At the ML-r2SCAN level, KRhF5 (P4/m) shows a Debye-averaged speed of sound of 2.17 km/s.
At the ML-r²SCAN + spin-orbit coupling level, RbBe4Bi3 (#166) shows a band gap Eg including spin-orbit coupling (r2SCAN) of 0.21 eV.